Machine-learning estimates, not calculations

Ca(111) on Si3N4(10−10) (α-silicon nitride structure) was studied in ML-r²SCAN+rVV10 (remark: this method failed its lab check), where its work of separation W_sep equals 2.8 J m⁻².
LaGa2(0001) grown on MgB9N(0001) was studied in ML-r²SCAN+rVV10 (remark: this method failed a lab check: work of separation), where its work of separation W_sep equals 2.2 J m⁻².
Pm-3m CoAl(110) on F-43m AlAs(110) was studied in ML-r²SCAN+rVV10 (remark: this method failed a lab check: work of separation), where its work of separation W_sep equals 2 J m⁻².
a Cu(001) coating on fluorite-structured SrF2(111) was studied in ML-r²SCAN+rVV10 (remark: this method failed a lab check: a work of adhesion's change between two substrates), where its work of separation W_sep equals 0.5 J m⁻².